Machine-learning estimates, not calculations

| formula | symmetry | case | functional | remark | result |
|---|---|---|---|---|---|
| Ge | Fd-3m | Ru migration by the interstitial mechanism, diamond-cubic, charge +1 | surrogate r2SCAN meta-GGA | - | migration barrier 0.65 eV |
| zinc blende ZnSe | - | vacancy-mediated Sr diffusion on the Zn sublattice, q=-2 | surrogate HSE06 hybrid DFT | - | migration barrier 1.76 eV |
| alpha-quartz SiO2 | P3221 | Sb on Si's site next to interstitial O | ML-estimated HSE06 hybrid DFT | - | association energy (Sb$_{Si}^{+1}$ + O$_{i}^{-1}$ ⇌ (Sb$_{Si}$-O$_{i}$)$^{0}$, positive = bound) 2.18 eV |
| alpha-quartz germanium(IV) oxide | - | F$_{i}$–Zr$_{Ge}$ center | ML-HSE06 hybrid DFT | shallow levels aren't counted | (+1/0) CTL above the VBM 0.89 eV |